The following values are all machine-learning estimates of the named functional's results, rather than calculations or measurements. Some random noise has been added.

For reference, the ML-HSE06 interstitial detachment energy (cost of moving the added interstitial far from the cluster, all species neutral) for a vacancy whose nearest neighbours include four Mg in germanium after capturing one Mo atom in an interstitial position is 2.0 eV.
According to ML-HSE06, the defect-pair binding energy (all species neutral, positive for attraction) for the Na_Ge substitutional defect as a nearest neighbour of an interstitial F atom in germanium equals 1.9 eV.
For S substituting for Si with Y at a site normally held by Si as its nearest neighbour in SiGe, ordered as zinc blende (the real alloy is random) (remark: all defects neutral), the ML-HSE06 binding energy is about 1.8 eV.
Going by ML-HSE06, the defect-defect binding energy for Ge with an extra Nb atom between lattice sites sitting right next to C at a site normally held by Ge (remark: all defects neutral) should be 1.2 eV.
Within the ML-HSE06 approximation, the overall cluster binding energy (all species neutral, positive when more stable than the fully separated parts) for the dopant-decorated vacancy SbMgV in silicon takes the value 3.85 eV.
With ML-HSE06, the pair dissociation energy (energy needed to split the neutral pair into isolated neutral defects) for the nearest-neighbour pair of the Re-on-Si substitution and a single Zn interstitial in Si (Fd-3m) is about 3.12 eV.
The predicted interstitial-to-cluster binding energy for a vacancy with two B on neighbouring lattice sites in silicon with an extra Hf atom between lattice sites attached (remark: all defects neutral), using ML-HSE06, is 4.5 eV.
For a system consisting of a complex of substitutional Pt on the Si site and the Au_i defect at nearest-neighbour separation in SiGe (F-43m), the ML-HSE06 association energy (energy released on pairing, with all species neutral) is 1.04 eV.
ML-HSE06 trapping energy (energy released when the neutral cluster binds one more neutral interstitial) for an interstitial Mo atom held at the Ge4V cluster in silicon: 2.36 eV.
Next is silicon containing a vacant lattice site and Cu occupying one Si site as nearest neighbours, where ML-HSE06 puts the binding energy (energy released when two neutral defects form a neutral pair) at 1.75 eV.
As for a vacancy decorated with two Al and one C on adjacent substitutional sites in Ge (Fd-3m) (remark: all defects neutral), the total binding energy with ML-HSE06 comes out at about 1.1 eV.
For a single Ni atom replacing Ge with substitutional Li as its nearest neighbour in germanium (remark: all defects neutral), the pairwise binding energy at the ML-HSE06 level of theory is 0.35 eV.
